| formula | theory | remark | mass per unit volume [g/cc] |
|---|---|---|---|
| Ni₀.₅₈Al₀.₄₂ amorphous alloy | ML-r²SCAN | a learned potential made the glass | 6.34 |